Estimates, from a fitted model

For each compound: ML-estimated energy gap [eV]; ML-estimated Debye temperature Θ_D [K]
LaNO4 4.72 343
HoPTeSe3 1.50 177
RbI3 1.69 91.2
CCl5H3SnZn 4.36 168
CuIn0.3Al0.7Se2 1.93 255
Sr2Ni0.9Zn0.1TeO6 (C2/m, #12) 3.89 388
NaZn2Sb3O7 3.24 261
Co1.46B0.54O3 1.80 564
Cd2BaMoO6 3.02 328
GaSiAgSe3.25Te0.75 (I-4, #82) 2.33 206
K2AgBr2I (Pnma) 3.39 142
MgTiS3 1.32 389
IF3 3.13 174
LaLiW2Se6 0.79 214
NbTlO3 2.74 298
KSr2Nb3O10 3.36 436
Na2ZnO2 3.45 415
Eu0.4Ba2.6SnSb2Se8 1.11 181
Ag0.06Na0.94Cl 6.53 296
Na3WClO2.56S1.44 4.05 244
Ag0.325Na0.325Bi0.45I2 1.84 112
AgBi2P3S11 1.71 218
Tm2Nb4Tl8Te22S3 0.49 142
Cu2Zn0.43Cd0.57SnS4 1.39 284